Machine-learning estimates, not calculations

Fm-3m NdSe(100) on Fm-3m SrTe(100); estimated r²SCAN+rVV10 (remark: this method failed a lab check: work of separation); interfacial work of separation 0.48 J m-2
H-phase Ti$_2$AlN(10$\bar{1}$0)/tetragonal Ta$_3$B$_2$(110) junction; estimated r²SCAN+rVV10; interfacial work of separation 2.69 J m-2